ML-r2SCAN+rVV10 with HSE06 band edges gives the Mo (111)/1L-PtTe2 junction (remark: this method failed a lab check) a barrier height ΦBn of 1.14 eV.
ML-r2SCAN+rVV10 with HSE06 band edges predicts that the Mg (10-10)/1L-MoS2 junction (remark: this method failed a lab check) has a barrier height ΦBn of 0.35 eV.
ML-r2SCAN+rVV10 with HSE06 band edges gives the HfSiS/1L-SnSe junction (remark: this method failed a lab check) a barrier height ΦBn of 1.30 eV.
ML-r2SCAN+rVV10 with HSE06 band edges gives the Nb2CS2/1L-TiS3 junction (remark: this method failed a lab check) a barrier height ΦBn of 0.84 eV.
ML-r2SCAN+rVV10 with HSE06 band edges predicts that the Rh (111)/1L-WSSe (Se side down) junction (remark: this method failed a lab check) has a barrier height ΦBn of 1.14 eV.
ML-r2SCAN+rVV10 with HSE06 band edges predicts that the RhTe2/1L-MoSe2 junction (remark: this method failed a lab check) has a barrier height ΦBn of 0.99 eV.
ML-r2SCAN+rVV10 with HSE06 band edges predicts that the In (001)/1L-MoSe2 junction (remark: this method failed a lab check) has a barrier height ΦBn of 0.53 eV.
ML-r2SCAN+rVV10 with HSE06 band edges predicts that monolayer h-BN on In(001) (remark: this method failed a lab check) has a barrier height ΦBn of 2.61 eV.
ML-r2SCAN+rVV10 with HSE06 band edges predicts that monolayer InSe on RhTe2 (remark: this method failed a lab check) has a barrier height ΦBn of 0.86 eV.
ML-r2SCAN+rVV10 with HSE06 band edges predicts that the Au (111)/1L-MoSSe (S side down) junction (remark: this method failed a lab check) has a barrier height ΦBn of 0.44 eV.
ML-r2SCAN+rVV10 with HSE06 band edges predicts that monolayer h-BN on HfN(100) (remark: this method failed a lab check) has a barrier height ΦBn of 0.75 eV.
ML-r2SCAN+rVV10 with HSE06 band edges predicts that the PdTe2/1L-WSSe (Se side down) junction (remark: this method failed a lab check) has a barrier height ΦBn of 1.37 eV.
ML-r2SCAN+rVV10 with HSE06 band edges gives the Ru (0001)/1L-antimonene junction (remark: this method failed a lab check) a barrier height ΦBn of 0.90 eV.
ML-r2SCAN+rVV10 with HSE06 band edges predicts that the Mg (0001)/1L-h-BN junction (remark: this method failed a lab check) has a barrier height ΦBn of 2.53 eV.
ML-r2SCAN+rVV10 with HSE06 band edges gives the Hf (0001)/1L-MoSSe (Se side down) junction (remark: this method failed a lab check) a barrier height ΦBn of 0.79 eV.
ML-r2SCAN+rVV10 with HSE06 band edges predicts that monolayer phosphorene on Co(0001) (remark: this method failed a lab check) has a barrier height ΦBn of 0.57 eV.
ML-r2SCAN+rVV10 with HSE06 band edges gives the Rh (100)/1L-WS2 junction (remark: this method failed a lab check) a barrier height ΦBn of 0.96 eV.
ML-r2SCAN+rVV10 with HSE06 band edges predicts that the Ta (110)/1L-MoS2 junction (remark: this method failed a lab check) has a barrier height ΦBn of 0.88 eV.
ML-r2SCAN+rVV10 with HSE06 band edges gives the Mo (110)/1L-SnSe2 junction (remark: this method failed a lab check) a barrier height ΦBn of 0.49 eV.
ML-r2SCAN+rVV10 with HSE06 band edges gives the Ga (010)/1L-SnSe2 junction (remark: this method failed a lab check) a barrier height ΦBn of 0.37 eV.
ML-r2SCAN+rVV10 with HSE06 band edges gives monolayer BiOI on As(0001) (remark: this method failed a lab check) a barrier height ΦBn of -0.18 eV.
ML-r2SCAN+rVV10 with HSE06 band edges gives the Zn (0001)/1L-WSSe (Se side down) junction (remark: this method failed a lab check) a barrier height ΦBn of 0.84 eV.
ML-r2SCAN+rVV10 with HSE06 band edges predicts that the Td-WTe2/1L-PbI2 junction (remark: this method failed a lab check) has a barrier height ΦBn of 0.41 eV.
ML-r2SCAN+rVV10 with HSE06 band edges predicts that the TiN (110)/1L-SnS junction (remark: this method failed a lab check) has a barrier height ΦBn of 1.05 eV.
ML-r2SCAN+rVV10 with HSE06 band edges predicts that the RhTe2/1L-PdS2 junction (remark: this method failed a lab check) has a barrier height ΦBn of 0.96 eV.
ML-r2SCAN+rVV10 with HSE06 band edges predicts that the TaS2/1L-h-BN junction (remark: this method failed a lab check) has a barrier height ΦBn of 3.99 eV.
ML-r2SCAN+rVV10 with HSE06 band edges gives the AuAl2 (111)/1L-BiOBr junction (remark: this method failed a lab check) a barrier height ΦBn of -0.49 eV.
ML-r2SCAN+rVV10 with HSE06 band edges gives monolayer ZrS3 on CoSi2(111) (remark: this method failed a lab check) a barrier height ΦBn of 0.39 eV.
ML-r2SCAN+rVV10 with HSE06 band edges predicts that the Ag (110)/1L-SnSe2 junction (remark: this method failed a lab check) has a barrier height ΦBn of 0.02 eV.
ML-r2SCAN+rVV10 with HSE06 band edges gives the Td-WTe2/1L-MoSi2N4 junction (remark: this method failed a lab check) a barrier height ΦBn of 0.95 eV.
ML-r2SCAN+rVV10 with HSE06 band edges gives the Ca2N/1L-α-In2Se3 (tetrahedral In down) junction (remark: this method failed a lab check) a barrier height ΦBn of 0.28 eV.
ML-r2SCAN+rVV10 with HSE06 band edges gives the Ni (111)/1L-SnS2 junction (remark: this method failed a lab check) a barrier height ΦBn of 0.33 eV.